1. Ir₂Fe₂Ta (P4/mbm, no. 127), iron–tantalum anti-site defect pair, charge: 0: ML-DFT-r2SCAN E_f (close antisite pair) 0.4 eV
2. Sn(100) on InTaO4(010) (wolframite structure): ML-r2SCAN+rVV10 with HSE06 band edges φBn 1.8 eV
3. LaNi₂Te₂ (P6₃/mmc, no. 194), Ni vacancy (V_Ni) diffusion, path: the easiest: ML-r2SCAN+rVV10 on a learned potential's paths migration energy barrier 1.1 eV
4. tin diselenide monolayer/copper(110): ML-r2SCAN+rVV10 with HSE06 band edges (remark: this method failed a lab check) φBn 0.2 eV
5. In₂CdSiAs₄ (I4̄2m, no. 121), Li at the Cd position (Li_Cd): an ML model of the study of a defect (r2SCAN+rVV10, against HSE06's band edges) (remark: further charges may be stable) ΔHf of the defect at EF = E_VBM + Eg/2 in its most favorable growth limit 0.4 eV
6. non-crystalline Ge₁₅As₈Te₅₄Se₂₃: an ML model of a learned potential specific mass 5.0 g/cc
7. Si3SnO8 (P2), O migration by the vacancy mechanism, charge: -2, path: the easiest: ML-r2SCAN on a learned potential's paths migration energy barrier 1.2 eV
8. P₂N₆H₁₀S (P2₁/c, no. 14): ML-r2SCAN+rVV10 mh 7 m_0
9. LaOCl (lanthanum oxychloride) (P4/nmm, no. 129), chlorine–oxygen anti-site defect pair, charge: 0: ML-r2SCAN+rVV10 E_f (close antisite pair) 4.4 eV
10. Ga₂MgSiN₄ (I4̄2m, no. 121), C at the N position (C_N): ML-DFT-HSE06 (remark: further charges may be stable) acceptor level (0/−) above Ev 2.0 eV
11. Ga2TeOS (Cc): ML-r2SCAN+rVV10 (remark: without LO-TO splitting) ω_max(Γ) 645 1/cm
12. HfPdTe (F-43m), (100) surface: ML-r2SCAN+rVV10 workfunction 3.9 eV
13. non-crystalline (Al₂O₃)₀.₆₆₄(B₂O₃)₀.₁₅₅(SiO₂)₀.₁₈₂: ML-r2SCAN+rVV10 (remark: a learned potential made the glass) E-modulus 128 GPa
14. Mo₂Mn₇Ti₃BaO₂₀ (C2/m, no. 12): ML-r2SCAN+U predicted energy gap 1.0 eV
15. MgCsSi₃As₃ (Cm, no. 8): ML-r2SCAN+rVV10 bulk elastic modulus 38 GPa
16. bismuth oxybromide monolayer/iridium(110): ML-r2SCAN+rVV10 with HSE06 band edges (remark: this method failed a lab check) φBn -0.4 eV
17. rhombohedral copper aluminum oxide (112̄0) with a rhombohedral germanium telluride (112̄0) overlayer, fit 2: ML-r2SCAN+rVV10 with HSE06 band edges Ev(GeTe) - Ev(CuAlO₂) 1.3 eV
18. titanium diantimonide (110)/hafnium silicate (101), fit 2: ML-r2SCAN+rVV10 (remark: this method failed a lab check) work of separation per unit area 1.0 J/m^2
19. a-HfSiO₄–largely disordered PtZr interface, with 7 interfacial O atoms per nm²: ML-DFT-r2SCAN (remark: a learned potential made the glass) work of separation with slabs frozen at the interface geometry 2.5 J/m^2
20. PbSr₂CsS₄Cl (I4/mcm, no. 140): ML-r2SCAN+rVV10 CBM effective mass 0.5 m_0
21. non-crystalline Si₀.₇₁Zr₀.₁₉Al₀.₁O₁.₃N₀.₄₃₃: ML-DFT-r2SCAN (remark: a learned potential made the glass) static dielectric constant 8
22. Co₂Zr(111) (Fd3̄m, no. 227): ML-DFT-r2SCAN workfunction 3.5 eV
23. Ca6SnNb4O18 (R-3m): ML-DFT-HSE06 predicted energy gap 4.6 eV
24. C₁₆H₃₀N₄O₂S₂ (P1̄, no. 2), calculated at 300 K: ML-DFT-r2SCAN lattice thermal conductivity without isotope scattering 1.5 W/(m·K)